Estimates, from a fitted model

compound | ML-estimated shear modulus [GPa]
P4/mbm Be2V3: 90
Ti6GaSiC4: 130
Mg6SiC4: 69
Nb0.8Si3.2: 130
Si3Pd (#221): 32
SrTa2BeF14: 18
Al6As: 36
FeAgAs2O7: 37
SbF5: 14
Ba2As1.3Bi0.7Se5: 19
Fe3Nd3O18Rh2Si3: 61
BaTl2O4: 36
ZnHf0.4Si0.6O3: 56
AlB2Pt2: 78
GaS2F15: 5.7
Zr2.19Ni2Sn0.81: 64